Surrogate-model predictions for materials that may not exist (not first-principles results)

Task: estimate the ML-r2SCAN result for crystalline In3NbN4/a-SiO2 (remark: a learned potential made the glass; this method failed a lab check).
Answer: eWF 3.9 eV

Q: What does ML-r2SCAN give for crystalline Ti3Ir/a-Al2O3, interfacial oxygen 4.5 nm⁻² (remark: a learned potential made the glass; this method failed a lab check)?
A: The eWF is 3.9 eV.

Q: What does ML-r2SCAN give for Pd3Cu/a-Al2O3, interfacial oxygen 7 nm⁻² (remark: a learned potential made the glass; this method failed a lab check)?
A: The eWF is 6.4 eV.

Q: What does ML-r2SCAN give for Ga3Cu on amorphous SiO2 (remark: a learned potential made the glass; this method failed a lab check)?
A: The eWF is 4.2 eV.

Task: estimate the ML-r2SCAN result for crystalline Ta3Zr/a-ZrO2, interfacial oxygen 7 nm⁻² (remark: a learned potential made the glass; this method failed a lab check).
Answer: eWF 3.7 eV

Task: estimate the ML-r2SCAN result for largely disordered HfSr on amorphous Al2O3 (remark: a learned potential made the glass; this method failed a lab check).
Answer: eWF 3.2 eV

Task: estimate the ML-r2SCAN result for Zn3Ru/a-SiO2 (remark: a learned potential made the glass; this method failed a lab check).
Answer: eWF 3.8 eV

Task: estimate the ML-r2SCAN result for Tc3Be/a-Al2O3 (remark: a learned potential made the glass; this method failed a lab check).
Answer: eWF 4.2 eV

Task: estimate the ML-r2SCAN result for crystalline Au3Ni/a-ZrO2 (remark: a learned potential made the glass; this method failed a lab check).
Answer: eWF 4.8 eV

Task: estimate the ML-r2SCAN result for Mn3Pb/a-ZrO2 (remark: a learned potential made the glass; this method failed a lab check).
Answer: eWF 4.3 eV

Task: estimate the ML-r2SCAN result for Mo3In/a-HfSiO4 (remark: a learned potential made the glass; this method failed a lab check).
Answer: eWF 4.2 eV

Task: estimate the ML-r2SCAN result for largely disordered VW/a-ZrO2, interfacial oxygen 7 nm⁻² (remark: a learned potential made the glass; this method failed a lab check).
Answer: eWF 4.2 eV

Task: estimate the ML-r2SCAN result for largely disordered CdAu on amorphous ZrO2 (remark: a learned potential made the glass; this method failed a lab check).
Answer: eWF 4.2 eV

Task: estimate the ML-r2SCAN result for crystalline RuTi/a-Al2O3 (remark: a learned potential made the glass; this method failed a lab check).
Answer: eWF 4.1 eV

Q: What does ML-r2SCAN give for Ga3Zr/a-ZrO2 (remark: a learned potential made the glass; this method failed a lab check)?
A: The eWF is 3.9 eV.

Q: What does ML-r2SCAN give for crystalline HfAlN2 on amorphous ZrO2 with 4.5 O/nm² between them (remark: a learned potential made the glass; this method failed a lab check)?
A: The eWF is 3.6 eV.